Approximate values from a learned model for possibly hypothetical materials (not first-principles results).

Q: What does ML-r2SCAN+rVV10 give for the (001) surface of BiBr2Cl in C2/m?
A: The VBM depth below vacuum is 7.59 eV.

Q: What does ML-r2SCAN+rVV10 give for the trigonal MgSr4Se5(11-20) surface in P3m1?
A: The VBM depth below vacuum is 4.65 eV.

Task: estimate the ML-r2SCAN+rVV10 result for the (011) surface of MgGeN2 in Pmc21.
Answer: VBM depth below vacuum 5.13 eV

Task: estimate the ML-r²SCAN result for the orthorhombic Lu2CdS4(1 2 1) surface in Pnma.
Answer: VBM depth below vacuum 6.19 eV

Task: estimate the ML-r2SCAN+U+rVV10 result for the orthorhombic YRhO3(0 1 0) surface in Cmcm.
Answer: VBM depth below vacuum 4.42 eV

Q: What does ML-r²SCAN give for the monoclinic Al2Ge2O7(1 0 -1) surface in P21/c?
A: The VBM depth below vacuum is 8.18 eV.

Task: estimate the ML-r2SCAN+rVV10 result for the rhombohedral CdAlAsSe(0001) surface in R3m.
Answer: VBM depth below vacuum 5.26 eV

Task: estimate the ML-r2SCAN+rVV10 result for the (102) surface of CdGa2GeAs4 in I-42m.
Answer: VBM depth below vacuum 5.17 eV

Q: What does ML-r²SCAN give for the orthorhombic Cs2PrGdMo4O16(0 1 0) surface in Pccm (remark: 4f levels left out)?
A: The VBM depth below vacuum is 5.40 eV.

Q: What does ML-r2SCAN+rVV10 give for the monoclinic HfAt2I4Cl2(1 0 -1) surface in C2/m?
A: The VBM depth below vacuum is 6.33 eV.

Q: What does ML-r2SCAN+U+rVV10 give for the monoclinic La4PdO8(0 0 1) surface in C2/m?
A: The VBM depth below vacuum is 5.15 eV.

Q: What does ML-r²SCAN give for the cubic Ca3Y4F18(1 1 0) surface in I-43m?
A: The VBM depth below vacuum is 8.72 eV.

Task: estimate the ML-r²SCAN result for the tetragonal K2(N3)I(3 1 0) surface in P4/mbm.
Answer: VBM depth below vacuum 5.24 eV

Task: estimate the ML-r²SCAN result for the (1 1 1) facet of cubic Lu2O3 (lutetium oxide) in Ia-3.
Answer: VBM depth below vacuum 5.65 eV

Task: estimate the ML-r²SCAN result for the tetragonal Li6MoN4(1 0 1) surface in P42/nmc.
Answer: VBM depth below vacuum 3.91 eV

Task: estimate the ML-r²SCAN result for the triclinic Np4Pa2ZnNi2O18(0 0 1) surface in P-1.
Answer: VBM depth below vacuum 5.53 eV